Estimates for ideal, clean interfaces

compound  method  remark  interfacial work of separation [J m-2]
I4/m Ti5Te4(100) on Fm-3m CoSi2(111)  ML-r2SCAN+rVV10  -  0.87
Fd-3m silicon (100)/P4/nmm tin monoxide (001) junction  ML-r2SCAN+rVV10  -  1.48
Fd-3m YPt2 (100)/P-4m2 Ga2AsP (100) [zincblende (110)] junction  ML-r2SCAN+rVV10  this method failed a lab check: work of separation  1.95
I4/mmm potassium uranate (001)/I-4 Cu2ZnGeTe4 (001) junction  ML-r2SCAN+rVV10  -  0.6
F-43m boron arsenide (110)/Cmc21 disilicon dinitride oxide (110) junction  ML-r2SCAN+rVV10  -  1.76
Im-3m chromium (100)/Fm-3m tin telluride (100) junction  ML-r2SCAN+rVV10  this method failed a lab check: work of separation  1.68
I41/amd Sn(110) on Pnma BaCeO3(001)  ML-r2SCAN+rVV10  this method failed a lab check: work of separation  0.94
Fm-3m germanium telluride (111)/F-43m gallium antimonide (111)A junction  ML-r2SCAN+rVV10  -  0.79
P63/mmc beryllium (0001)/P63mc cadmium sulfide (0001)B junction  ML-r2SCAN+rVV10  this method failed a lab check: work of separation  1.19
I4/mcm Ta2Ni (211)/Pnna bismuth tantalate (010) junction  ML-r2SCAN+rVV10  this method failed a lab check: work of separation  2.15
Pm-3m YAg (111)/I4/mmm zirconium dihydride (101) junction  ML-r2SCAN+rVV10  -  1.75
P4/mbm Nb3B2 (111)/I-42d magnesium silicon arsenide (110) junction  ML-r2SCAN+rVV10  this method failed a lab check: work of separation  2.93
Imm2 Cu2SnTe3 (010)/Fddd silver selenate (011) junction  ML-r2SCAN+rVV10  this method failed a lab check: work of separation  0.69
Pm-3m Sr3SnO (100)/P-3m1 lanthanum oxysulfide (0001) junction  ML-r2SCAN+rVV10  this method failed a lab check: work of separation  0.84
P-3m1 tantalum hemicarbide (0001)/P63/mmc osmium (0001) junction  ML-r2SCAN+rVV10  -  6.34
P4/nmm HfSiS (001)/R-3m RbTmS2 (10-14) junction  ML-r2SCAN+rVV10  this method failed a lab check: work of separation  0.39
Pm-3m PrB6(111) on Pm-3n V3Ge(111)  ML-r2SCAN+rVV10  -  3.21
Fm-3m Ni(110) on P6/mmm ThNi2(10-10)  ML-r2SCAN+rVV10  -  4.25
P-3m1 lanthanum oxysulfide (0001)/F-43m indium phosphide (111)A junction  ML-r2SCAN+rVV10  -  1.28
Fm-3m Cs2PbCl6(110) on Pm-3m BaZrO3(110)  ML-r2SCAN+rVV10  -  0.84
Fm-3m lanthanum (111)/I4/mmm indium (101) junction  ML-r2SCAN+rVV10  -  2.1
Im-3m Ta(111) on P4/mbm YB4(100)  ML-r2SCAN+rVV10  -  3.31
Im-3m Na(111) on Fm-3m DyH2(110)  ML-r2SCAN+rVV10  -  0.71
R-3m Y2C(0001) on I4/mmm Ca4P2O(110)  ML-r2SCAN+rVV10  this method failed a lab check: work of separation  0.64
Cmce Ga(111) on P42/ncm AuBr(001)  ML-r2SCAN+rVV10  this method failed a lab check: work of separation  0.39
C2/m Ni3Sn4 (20-1)/I4/mmm molybdenum disilicide (101) junction  ML-r2SCAN+rVV10  -  2.49
osmium (0001)/FeSi-structured cobalt monosilicide (001)  ML-r2SCAN+rVV10  this method has passed no lab check, and failed one on pairs that react  4.27
R32 Ni3Se2(11-20) on P4/mmm FePd(101)  ML-r2SCAN+rVV10  -  2.99
Fd-3m YRh2 (110)/Pnnm Zr2Se (100) junction  ML-r2SCAN+rVV10  -  2.63
P63/mmc Mg(10-10) on I4/mmm TiH2(101)  ML-r2SCAN+rVV10  -  1.66
Im-3m Li(110) on P63/mcm Zr5Al3C(10-11)  ML-r2SCAN+rVV10  -  1.87
Im-3m molybdenum (110)/Pnma palladium monosilicide (011) junction  ML-r2SCAN+rVV10  -  3.69